# A fitted model's guesses (not calculations)

1. Ru6Sr3Ba9O28 (space group P3), neutral Ru-site vacancy (VRu), ruthenium chemical potential at its upper limit: ML-r2SCAN E_form 4.86 eV
2. YRu2Ta2 (space group I4/mmm), neutral Y vacancy, Y-rich: ML-r2SCAN E_form 4.01 eV
3. Cu3GeO10As2 (space group P2_1/m), neutral O-site vacancy (VO), oxygen chemical potential at its upper limit: ML-r2SCAN E_form 1.99 eV
4. silver indium oxide (AgInO2) (space group R-3m), neutral Ag-site vacancy (VAg), silver chemical potential at its upper limit: ML-r2SCAN E_form 1.56 eV